Rough figures, taken from calculations and perturbed at random

{"formula": "monoclinic HfO2", "sg": "P21/c", "case": "Sn on Hf's site next to interstitial Li", "xc": "approximate hybrid DFT (HSE06)", "charge-state transition level (+1/−1) under the CBM [eV]": 1.19}